Approximate values from a learned model for real and hypothetical materials

formula  symmetry  method  spectral reflectance R(λ) at 550 nm [%]
VCa8  I4/mcm  ML-r²SCAN  68
Sr2CuPd2Al  Ibam  ML-r²SCAN  63
Nb3Hf2Si3  Fmmm  ML-r²SCAN  52
CaPt3Au9  C2/m  ML-r²SCAN  54
TiSnBi2  R3m  ML-r²SCAN+rVV10  57
V5Pd2Au4  I4/mmm  ML-r²SCAN  55
ZrP2 (zirconium diphosphide)  P4/nmm  ML-r²SCAN  53
La6CdGaAg7  P6/mmm  ML-r²SCAN  61
La5ScAl6  Immm  ML-r²SCAN  61
Sc2ZrAsB  P4/mmm  ML-r²SCAN  43
MgMnAuTe6  Pca2_1  ML-r²SCAN  45
CaCu2GaSi  I4mm  ML-r²SCAN  49
Ca2Au2Pd  P4/mbm  ML-r²SCAN  55
La2AsN  P4/nmm  ML-r²SCAN+rVV10  32
MgMn2In2Ir4C  P4/mmm  ML-r²SCAN  48
Y3Ir8Cu  P-1  ML-r²SCAN  64
PdAuZnAl  F-43m  ML-r²SCAN  52
Co3SnSi  P4/nmm  ML-r²SCAN  50
SrPd5Bi2  Immm  ML-r²SCAN  53
AgAu4La8  Pmm2  ML-r²SCAN  64
Ni8Bi4PdAu3  Cmmm  ML-r²SCAN  58
SrPdCaGa2  I-4m2  ML-r²SCAN  60
La4Sc5Al2Zn5  Cmcm  ML-r²SCAN  58
SrCa3Ga16Rh3  P4/mmm  ML-r²SCAN  63